Machine-learning estimates, not calculations

## orthorhombic cobalt digermanide (201) covered by hexagonal molybdenum mononitride (101̄1)
ML-estimated r2SCAN+rVV10 results
work of separation: 3 J/m^2

## Pm-3n Mo3Ga(110) on Pnma Pt3Ge2(100)
ML-estimated r2SCAN+rVV10 results
work of separation: 4.29 J/m^2

## C2/c Ta6S(10-1) on P42/nmc HfO2(001)
ML-estimated r2SCAN+rVV10 results
remark: this method failed a lab check: work of separation
work of separation: 2.06 J/m^2

## NaCl-type thorium monophosphide (100) covered by orthorhombic scandium monosilicide (111)
ML-estimated r2SCAN+rVV10 results
work of separation: 1.58 J/m^2

## rhombohedral Bi₂Te₂Se(0001) covered by monoclinic niobium ditelluride (201̄)
ML-estimated r2SCAN+rVV10 results
remark: this method failed a lab check: work of separation
work of separation: 0.28 J/m^2

## P63/mmc Ta3AlC2(0001) on Fd-3m LaRh2(111)
ML-estimated r2SCAN+rVV10 results
work of separation: 3.46 J/m^2

## Im-3m Ta(100) on Pm-3m ScPd3(100)
ML-estimated r2SCAN+rVV10 results
work of separation: 4.31 J/m^2

## D0a Cu₃Al(100) covered by titanium disilicide (001) [Cmcm]
ML-estimated r2SCAN+rVV10 results
work of separation: 2.74 J/m^2

## Pm-3m SrHg(100) on F-43m VFeSb(110)
ML-estimated r2SCAN+rVV10 results
remark: this method failed a lab check: work of separation
work of separation: 2.09 J/m^2

## rhombohedral Ca₂AsI(0001) covered by rutile-type ruthenium dioxide (100)
ML-estimated r2SCAN+rVV10 results
remark: this method failed a lab check: work of separation
work of separation: 0.6 J/m^2

## cubic iron(111) covered by α-Ti₂Se(110)
ML-estimated r2SCAN+rVV10 results
work of separation: 4.24 J/m^2

## B2 LiTl(100) covered by tetragonal Zr₉S₂(001)
ML-estimated r2SCAN+rVV10 results
work of separation: 2.41 J/m^2

## C2/m MgV2O6(001) on I4122 CdAs2(110)
ML-estimated r2SCAN+rVV10 results
work of separation: 0.73 J/m^2

## copper(111) on top of lanthanum oxide (0001)
ML-estimated r2SCAN+rVV10 results
remark: this method failed a lab check: a work of adhesion's change between two substrates
work of separation: 0.91 J/m^2

## triclinic HZO(101) [baddeleyite (-101)] covered by tetragonal lithium cyanamide (101)
ML-estimated r2SCAN+rVV10 results
work of separation: 1.22 J/m^2

## rhombohedral BiAlO₃(112̄0) covered by tetragonal MnIr(110)
ML-estimated r2SCAN+rVV10 results
remark: this method failed a lab check: work of separation
work of separation: 2.41 J/m^2

## nickel(111) on top of C54-structured titanium disilicide (010)
ML-estimated r2SCAN+rVV10 results
remark: this method has passed no lab check, and failed one on pairs that react
work of separation: 4.11 J/m^2

## tetragonal copper indium diselenide (101) covered by hexagonal scandium diboride (101̄1)
ML-estimated r2SCAN+rVV10 results
remark: this method failed a lab check: work of separation
work of separation: 1.87 J/m^2

## P63/mmc Tm(10-11) on Pbam Ru5Si3(010)
ML-estimated r2SCAN+rVV10 results
work of separation: 4.22 J/m^2

## cubic silver oxide (100) covered by orthorhombic silver metagermanate (001)
ML-estimated r2SCAN+rVV10 results
work of separation: 1.59 J/m^2

## iridium(111) on top of TaN-terminated ε-TaN-structured tantalum nitride (0001)
ML-estimated r2SCAN+rVV10 results
remark: this method has passed no lab check, and failed one on pairs that react
work of separation: 3.09 J/m^2

## monoclinic CuNbO₃(110) covered by hexagonal CaAgP(101̄0)
ML-estimated r2SCAN+rVV10 results
work of separation: 1.38 J/m^2

## Fm-3m Co2MnSi(110) on P-43m Cu3TaSe4(110)
ML-estimated r2SCAN+rVV10 results
remark: this method failed a lab check: work of separation
work of separation: 1.4 J/m^2

## cubic calcium oxide (100) covered by orthorhombic CaNb₂O₄(010)
ML-estimated r2SCAN+rVV10 results
work of separation: 0.67 J/m^2